Rough figures, taken from calculations and perturbed at random.

The approximate HSE06 data give the ΔE for impurity transfer (bulk Si → bulk Si₀.₇₅Ge₀.₂₅) for Si₀.₇₅Ge₀.₂₅ on (001) Si with Sn substitution for either Ge or Si at the interface (impurity sheet density 1.69×10¹⁴ cm⁻²) (remark: the alloy is an ordered stand-in) as about 0.1 eV.
For a system consisting of Cl_i at the In₀.₅Al₀.₅As/In₀.₅Ga₀.₅As(001) heterointerface (impurity sheet density 1.44×10¹⁴ cm⁻²), the approximate HSE06 E_rel of the interface interstitial vs. the main interface site is 0.06 eV.
Checked the approximate PBE0 transition level (-3/-1) above E_v for a Lu–Mg defect pair (Lu_Hf–Mg_Hf) in monoclinic hafnia (P2₁/c) (remark: the host may rearrange around Lu_Hf–Mg_Hf(-1)) and got about 1.6 eV.
The approximate HSE06 (VASP, unrelaxed) number for the energy of segregation from the bulk of the Ge-site P impurity in the amorphous overlayer of Ti₀.₅₀(Si,Ge)0.50/Si₀.₅Ge₀.₅ contact sample #4 (site #6, neighbors Ti ×7, Ge ×1, Si ×1) is -1.40 eV.
According to approximate r²SCAN, the E(interstitial in Si₀.₇₅Ge₀.₂₅ bulk) − E(main interface site) for the Si₀.₇₅Ge₀.₂₅/Si(001) heterojunction with O incorporated interstitially at the interface (impurity sheet density 1.69×10¹⁴ cm⁻²) (remark: the alloy is an ordered stand-in; a nearly equal site gives another shift) equals 0.0 eV.
In the case of Si₀.₅Ge₀.₅ on (001) Si with Sb substitution for either Ge or Si at the interface (impurity sheet density 1.69×10¹⁴ cm⁻²) (remark: the alloy is an ordered stand-in), the segregation energy from bulk Si from approximate r²SCAN is -0.08 eV.
The entry for a La–Y defect pair (La_Zr–Y_Zr) in zircon-type ZrSiO₄ records the approximate HSE06 complex binding energy (Fermi level at the host's own trapped electron's level, energy released on pairing) as -0.50 eV.
Based on approximate r²SCAN, the interface segregation energy with respect to a bulk-like site in Si₀.₅Ge₀.₅ for the Si₀.₅Ge₀.₅/Ge(001) heterojunction with an interfacial Ge or Si atom replaced by Zn (impurity sheet density 0.78×10¹⁴ cm⁻²) (remark: the alloy is an ordered stand-in) is estimated at about -0.37 eV.
As for a vertical PtTeSe/W₀.₂₅Mo₀.₇₅Te₂ heterostructure of monolayers (remark: this method failed a lab check: barrier for holes), the valence band discontinuity ΔE_v (positive if higher in Mo₀.₇₅W₀.₂₅Te₂) with approximate r²SCAN+rVV10 with HSE06 band edges comes out at 0.4 eV.
System: Ga on Al's site next to Zn on Al's site in alpha-Al2O3 (R-3c); functional: approximate HSE06; acceptor level (-1/0) below E_c: about 6.78 eV.
This section concerns P migration by the interstitial mechanism in WSe2 (P63/mmc, bulk 2H, charge 0, unpaired electrons: 1), whose migration barrier ΔE_m in all three dimensions (upper limit) in approximate r²SCAN is 2.96 eV.
With approximate HSE06, the complex binding energy (neutral defects, energy released on pairing) for Li on Ga's site next to interstitial Be in wurtzite GaN (P63mc) (remark: Li_Ga–Be_i(0) can rearrange into a lower defect; Li_Ga–Be_i(0) is lower with its parts further apart; Li_Ga–Be_i can rearrange into a lower defect) is 8.52 eV.
In approximate r²SCAN (VASP, unrelaxed, k points: 4, spin orbit: False), the electron Schottky barrier shift Δφ_Bn associated with a-Hf₀.₅₀Si₀.₅₀/Si interface model 2 with P_Si in plane 5 (site 1, 4 Si in the first shell) is -0.41 eV.
Q: What is the approximate r²SCAN per-defect segregation energy for a Σ3 twist (110) grain boundary in Cu with C in hole 2? A: -0.8 eV.
